Li4IrO4 (Cmcm), at 300 K by ML-r2SCAN → median speed (heat carriers) 2.76 km/s
Zn2HgS3 (Fdd2), at 300 K by ML-r2SCAN → median speed (heat carriers) 1.78 km/s
orthorhombic BaBe2(AlO3)2 (#70), for T = 300 K by ML-r2SCAN → median speed (heat carriers) 2.82 km/s
CaBe2(BO3)2 (Fddd), at 300 K by ML-r2SCAN → median speed (heat carriers) 4.06 km/s